ML-r²SCAN+U+rVV10 predicts that MnNaCsCl₄ [P2₁, no. 4] has a hole mass of 8.2 m_e. ML-r²SCAN+U+rVV10 gives C10H16CuO10 [P-1] a hole mass of 15.7 m_e. ML-r²SCAN+U predicts that BiMn₂O₆P [Pnma, no. 62] has a hole mass of 4.2 m_e. ML-r²SCAN+rVV10 gives UPb₂Tl₃Se₆ [C2/m, no. 12] a hole mass of 0.92 m_e. ML-r²SCAN gives VBeRbO₄ [Pna2₁, no. 33] a hole mass of 4.2 m_e. ML-r²SCAN+rVV10 predicts that LiRbO [Cmce, no. 64] has a hole mass of 5.0 m_e. ML-r²SCAN gives Fr4Tl6GaF13 [Pmmn] a hole mass of 1.84 m_e. ML-r²SCAN+U gives RhMnSbO₆ [P4₂nm, no. 102] a hole mass of 3.6 m_e. ML-r²SCAN+rVV10 gives C₆H₆NO₈GdMo [P-1, no. 2] a hole mass of 11.7 m_e. ML-r²SCAN+U predicts that AlMnBaF₇ [C2/c, no. 15] has a hole mass of 33 m_e. ML-r²SCAN+rVV10 predicts that C₁₅H₁₈O₅S₂ [Cc, no. 9] has a hole mass of 13.1 m_e. ML-r²SCAN+rVV10 predicts that C₃₂H₂₄Ti₂O₁₄Ru₂ [P-1, no. 2] has a hole mass of 17.7 m_e. ML-r²SCAN gives Y₃Rb₃TeS₈ [R-3m, no. 166] a hole mass of 1.28 m_e. ML-r²SCAN+rVV10 predicts that TaK₃Se₄ [Pnma, no. 62] has a hole mass of 2.03 m_e. ML-r²SCAN+rVV10 gives Mn(C₃H₆O)₂(SCN)₂ [P-1, no. 2] a hole mass of 11.4 m_e. ML-r²SCAN+U gives Ta₄Cu₃FeO₁₂ [C2, no. 5] a hole mass of 11.5 m_e. ML-r²SCAN predicts that In₂MnMg₂KH₃N₅ [P1, no. 1] has a hole mass of 3.3 m_e. ML-r²SCAN predicts that As4S3N2 [P-62c] has a hole mass of 1.24 m_e. ML-r²SCAN+U gives CaCoF6 [C2/m] a hole mass of 6.5 m_e. ML-r²SCAN+rVV10 predicts that HgBaCs₂Br₆ [Fm-3m, no. 225] has a hole mass of 1.29 m_e. ML-r²SCAN+rVV10 gives BePtSe3 [C2/m] a hole mass of 0.77 m_e. ML-r²SCAN+rVV10 predicts that NpUK₂S₆ [P2₁/c, no. 14] has a hole mass of 2.31 m_e. ML-r²SCAN gives Al₃LaSiC₄ [C2/m, no. 12] a hole mass of 0.80 m_e. ML-r²SCAN predicts that GdLuCF2 [P3m1] has a hole mass of 2.93 m_e. ML-r²SCAN, averaged at 300 K, over all directions predicts that Na₃Rb₃B₁₀S₂O₁₆ [P2₁/c, no. 14] has a mean hole mass of 10.4 mₑ. ML-r²SCAN+U predicts that KSn2VF8 [P-1] has a hole mass of 9.2 m_e. ML-HSE06 with spin-orbit coupling where it matters, averaged at 300 K, over all directions gives InMg₄AsTe₄ [Cmc2₁, no. 36] (carriers: holes) a mean hole mass in HSE06 of 0.93 mₑ. ML-r²SCAN predicts that TiVO₇N [R3m, no. 160] has a hole mass of 3.4 m_e. ML-r²SCAN+rVV10 predicts that C₇H₈P₂O₂ [P-1, no. 2] has a hole mass of 6.2 m_e. ML-r²SCAN+rVV10 gives RhSrAgCl₆ [P-31c, no. 163] a hole mass of 4.6 m_e. ML-r²SCAN+U predicts that TiGeMoS6 [P4/nmm] has a hole mass of 1.37 m_e. ML-r²SCAN+U gives WIn₂Na₃O₆ [C2/m, no. 12] a hole mass of 7.8 m_e.